Output of a DFT surrogate for real and hypothetical materials (not first-principles results)

According to ML-r2SCAN, Rb<sub>4</sub>La<sub>2</sub>BiPF<sub>16</sub> (P1, No. 1) has a clamped-ion permittivity ε<sub>∞</sub> computed with the r2SCAN functional of 2.34.

According to ML-r2SCAN+rVV10, the (010) facet of Ba<sub>2</sub>SmRhSe<sub>5</sub> (Cmc2<sub>1</sub>, No. 36) (from the bulk band edges) (remark: 4f levels left out) has an ionization potential of 5.53 eV.

According to ML-r2SCAN with HSE06's shift, Se-Te-Al-As glass (36 at.% Te, 13 at.% Al and 12 at.% As, balance Se) (remark: a learned potential made the glass; this method failed a lab check) has a predicted Tauc bandgap E<sub>g</sub> of 0.90 eV.

At the ML-r2SCAN+rVV10 level, the PdTe<sub>2</sub>/1L InSe contact shows a rigid work of separation of 0.28 J/m2.

According to ML-r2SCAN, Mg<sub>2</sub>AlSc<sub>3</sub>S<sub>8</sub> (R-3m, No. 166) (absolute temperature 300 K) has an isotopically pure lattice thermal conductivity of 8.5 W/m·K.

At the ML-r2SCAN level, Au and Ir on each other's sites in Ca6Ir2Au (C2/m) (charge: 0) shows a formation energy of a close antisite pair of 0.06 eV.

According to ML-r2SCAN, crystalline IrMo in contact with amorphous Al<sub>2</sub>O<sub>3</sub>, with 4.5 interfacial O atoms per nm² (remark: a learned potential made the glass) has an unrelaxed work of adhesion of 2.18 J/m2.

According to ML-r2SCAN, HgMn(SCN)<sub>4</sub> (I-4, No. 82) has a mean κ<sub>lat</sub> at 300 K with no phonon–isotope scattering (r2SCAN phonon BTE) of 0.65 W/m·K.

According to ML-HSE06, the (10-11) surface of CaMg2N2 (P-3m1) (from the bulk band edges) has an ionization potential of 3.45 eV.

According to ML-r2SCAN, O$_{6}$PtRa$_{2}$Sb (C2/m) (300 K) has an isotopically pure lattice thermal conductivity of 3.8 W/m·K.

At the ML-r2SCAN level, the (001) facet of ordered Ca<sub>0.25</sub>Sr<sub>0.75</sub>TiO<sub>3</sub> (P2<sub>1</sub>2<sub>1</sub>2, No. 18) shows a surface energy per unit area of 1.23 J/m2.

According to ML-r2SCAN, the (120) surface of W4PtC3 (P4/m) has a work function of 4.49 eV.